Crystal; Theory; Remark; Work of separation [J/m²]
TaSe3 (001) [P2_1/m]/SiO2 (01-11) [P3_221] interface; ML-r2SCAN+rVV10; this method failed a lab check; 0.50